ML estimates (not simulated directly):

## In$_3$Co$_4$Sn in P4/mmm, No. 123
ML-DFT (r2SCAN) results
single-crystal elastic constant C13: 87 GPa